ML-r2SCAN+rVV10 with HSE06 band edges gives a MoO3(100) [Pnma]/RhF3(10-14) [R-3c] stack a valence offset (film less substrate) of -1.3 eV.
an ML model of the study of a defect (r2SCAN, against HSE06's band edges) predicts that a Se_{i} center in Ga1 La3 O6 in R-3 (remark: further charges may be stable) has a defect's formation energy in mid-gap, under the growth that favours it of 3.3 eV.
ML-r2SCAN+rVV10 with HSE06 band edges predicts that a Ta2B(001) [I4/mcm]/CuInSe2(101) [I-42d] Schottky contact (remark: this method failed a lab check) has an electron barrier of 0.0 eV.
ML-r2SCAN meta-GGA predicts that the (1 0 1) surface of Mg2 Mn1 N4 Ru1 in I-4 has a work function of 4.0 eV.
ML-HSE06 hybrid DFT predicts that Ba2 O15 Rb2 Ru1 Te3 in P2_1/m has an estimated band gap of 2.2 eV.
ML-r2SCAN with HSE06 band edges gives Si(111) contacted by YRh2, with C segregated at the interface (remark: this method failed a lab check) an electron barrier of 0.6 eV.
ML-HSE06 + SOC gives the Si–Al0.875In0.125As heterointerface on a (001) Si0.25Ge0.75 substrate (remark: this method failed a lab check) an electron barrier from the first layer into the second of 0.7 eV.
ML-r2SCAN+rVV10 gives amorphous Zn49Sb26Al15Ga10 oxide (remark: a learned potential made the glass) a formation energy of -1.9 eV/atom.
ML-r2SCAN meta-GGA gives dibasic lead sulfate (Pb3O2(SO4)) in P2_1/m an electronic permittivity by r2SCAN of 4.2.
ML-r2SCAN with HSE06 band edges predicts that a F_{S} center in Ba1 Pd2 S4 in P2_1/m (in the growth that favours it most) (remark: further charges may be stable) has a formation energy with Fermi level in mid gap of 1.6 eV.
ML-r2SCAN meta-GGA gives B2 Ho2 K2 O10 Te1 in P2_1/c (remark: without LO-TO splitting) a highest zone-center phonon of 1408 cm⁻¹.
ML-r2SCAN meta-GGA predicts that ZnO(000-1) contacted by ScRu has an interface energy of -3.0 J/m².
ML-r2SCAN+rVV10 gives BaTiO3(100) [Amm2]/SrGa4O7(100) [C2/c] (remark: this method failed a lab check) a work of separation of 2.3 J/m².
ML-r2SCAN meta-GGA gives amorphous In41La31Si21Sn7 oxide (remark: a learned potential made the glass) a static dielectric constant of 16.
ML-r2SCAN+rVV10 predicts that the (0 1 -1) surface of Al9 Au5 In6 O30 in P-1 has an ionization energy of 6.7 eV.
ML-r2SCAN+rVV10 with HSE06 band edges gives a Mg2Sn(111) [Fm-3m]/CuInS2(110) [I-42d] stack, lattice match 2 a valence offset (film less substrate) of 1.0 eV.
ML-r2SCAN+rVV10 with HSE06 band edges gives Ir on Bi's site in BiSbTe3 in R3m (in the growth that favours it most) (remark: further charges may be stable) a formation energy with Fermi level in mid gap of 1.2 eV.
ML-r2SCAN with HSE06's shift predicts that SiGeCaBOx glass (Si:Ge:Ca:B = 60:18:11:11) (remark: a learned potential made the glass; this method failed a lab check) has an estimated Tauc gap of 6.0 eV.
ML-r2SCAN+rVV10 predicts that Pb3Ge10O10S3 in R3 (temperature: 300) has a mean lattice thermal conductivity with one isotope of each element at 300 K by the Boltzmann equation in r2SCAN of 1.3 W/(m K).
ML-r2SCAN+rVV10 gives Ge7 H10 Hf2 O5 in P-1 an electron effective mass of 0.9 electron masses.
ML-r2SCAN+rVV10 predicts that Be2 Mg1 Se9 Te3 in I4_1/amd has a formation energy of -0.4 eV per atom.
ML-r2SCAN+rVV10 gives Si0.37C0.63:H glass (19 at.% H, 2.115 g/cm3) (remark: a learned potential made the glass) a Young's modulus of 152 GPa.
ML-r2SCAN+U gives Ca1 Cd2 O6 W1 in C2/m a formation energy of -2.2 eV per atom.
ML-r2SCAN+rVV10 predicts that the (1 1 1) surface of As2 S1 Se2 in Pnma (from the bulk band edges) has an ionization energy of 5.3 eV.
ML-HSE06 hybrid DFT gives C10H8Cl2N2S2Ge in P-1 an estimated band gap of 3.2 eV.
ML-r2SCAN+rVV10 with HSE06 band edges predicts that TiAl(101) on a Sc2Si2O7(110) (thortveitite structure) substrate has an electron barrier of 1.5 eV.
ML-HSE06 hybrid DFT predicts that As–Sb–Te–Se glass (20 at.% As, 14 at.% Sb, 30 at.% Te and 36 at.% Se) (remark: a learned potential made the glass) has an estimated gap without tail states of 1.6 eV.
ML-r2SCAN meta-GGA gives the (14-50) surface of C2 K3 Li1 N4 in R-3 an ionization energy of 3.5 eV.
ML-r2SCAN meta-GGA gives Cs1 Nb1 O6 Rb6 in R-3m an electron effective mass of 0.5 electron masses.
ML-r2SCAN meta-GGA gives a Ba3La gate on a-SiO2 (remark: a learned potential made the glass; this method failed a lab check) an effective work function of 2.9 eV.
ML-r2SCAN meta-GGA predicts that a Ta3W gate on a-Al2O3 (remark: a learned potential made the glass) has a unrelaxed work of separation of 3.1 J/m².
ML-r2SCAN+rVV10 with HSE06 band edges predicts that Pbam PbZrO3(100) on P4/nmm CaHBr(001) has a valence offset (film less substrate) of 1.7 eV.